Machine-learning estimates for real and hypothetical materials.

With ML-r2SCAN+rVV10 with HSE06 band edges, we obtain for a Br-for-Se substitution (BrSe) in SnSe2 (tin(IV) selenide) in P-3m1 (growth conditions giving the lowest defect formation energy) (remark: further charges may be stable) a defect formation energy at mid-gap of -0.02 eV.

Calculations on a N-for-Se substitution (NSe) in GeAsSe in C2/m (growth conditions giving the lowest defect formation energy) with ML-r2SCAN+rVV10 with HSE06 band edges (remark: further charges may be stable) yield a defect formation energy at mid-gap of 2.84 eV.

Calculations on a P-for-S substitution (PS) in Be3GeS5 in C222_1 with an ML model of the study of a defect (r2SCAN, against HSE06's band edges, with one trapped carrier's self-interaction removed) (remark: further charges may be stable) yield a defect formation energy at mid-gap under the most favorable growth conditions of 1.47 eV.

Calculations on W on Nb's site in SrBi2Nb2O9 in Cmc21 (in the growth that favours it most) with ML-r2SCAN with HSE06 band edges (remark: further charges may be stable) yield a defect formation energy at mid-gap of -0.90 eV.

With ML-r2SCAN with HSE06 band edges, we obtain for a F-for-S substitution (FS) in RhSnS in P2_1/c (growth conditions giving the lowest defect formation energy) (remark: further charges may be stable) a defect formation energy at mid-gap of 1.70 eV.

With an ML model of the study of a defect (r2SCAN, against HSE06's band edges), we obtain for a Hf-site vacancy (VHf) in CaHfN2 in Pma2 (remark: further charges may be stable) a defect formation energy at mid-gap under the most favorable growth conditions of 6.32 eV.

Calculations on an O-site vacancy (VO) in BeWO4 (beryllium tungstate) in P6_3/m (growth conditions giving the lowest defect formation energy) with ML-r2SCAN with HSE06 band edges (remark: further charges may be stable) yield a defect formation energy at mid-gap of 2.35 eV.

With ML-r2SCAN+rVV10 with HSE06 band edges, we obtain for a Mg-for-Na substitution (MgNa) in K6Na3GaSb4 in P6_3/mmc (growth conditions giving the lowest defect formation energy) (remark: further charges may be stable) a defect formation energy at mid-gap of 0.42 eV.

Calculations on a K-for-Ac substitution (KAc) in AcH2Br in P-3m1 with an ML model of the study of a defect (r2SCAN+rVV10, against HSE06's band edges, with one trapped carrier's self-interaction removed) (remark: further charges may be stable) yield a defect formation energy at mid-gap under the most favorable growth conditions of 2.77 eV.

Calculations on antisite Ga on the Al sublattice (GaAl) in SrGaAlS4 in P4/nbm (growth conditions giving the lowest defect formation energy) with ML-r2SCAN with HSE06 band edges (remark: further charges may be stable) yield a defect formation energy at mid-gap of -0.03 eV.

Calculations on antisite Si on the Ca sublattice (SiCa) in CdCaSi2P4 in I-4 (growth conditions giving the lowest defect formation energy) with ML-r2SCAN with HSE06 band edges (remark: further charges may be stable) yield a defect formation energy at mid-gap of 1.53 eV.

Calculations on N at an interstitial site (N_i) in CdS (cadmium sulphide) in Fm-3m (growth conditions giving the lowest defect formation energy) with ML-r2SCAN with HSE06 band edges (remark: further charges may be stable) yield a defect formation energy at mid-gap of 3.69 eV.

With an ML model of the study of a defect (r2SCAN+rVV10, against HSE06's band edges), we obtain for Cu at an interstitial site (Cu_i) in Sc2TeS2 in Immm (remark: further charges may be stable) a defect formation energy at mid-gap under the most favorable growth conditions of 0.04 eV.

Calculations on antisite Al on the Mn sublattice (AlMn) in MnIn2AlS6 in C2/c (growth conditions giving the lowest defect formation energy) with ML-r2SCAN with HSE06 band edges (remark: further charges may be stable) yield a defect formation energy at mid-gap of 0.40 eV.

With ML-r2SCAN+rVV10 with HSE06 band edges, we obtain for a Sn-for-Sb substitution (SnSb) in Sb2Se3 (antimony triselenide) in Pnma (growth conditions giving the lowest defect formation energy) (remark: further charges may be stable) a defect formation energy at mid-gap of 0.22 eV.

Calculations on Li at an interstitial site (Li_i) in InF3 (indium(III) fluoride) in R-3c (growth conditions giving the lowest defect formation energy) with ML-r2SCAN with HSE06 band edges (remark: further charges may be stable) yield a defect formation energy at mid-gap of -1.93 eV.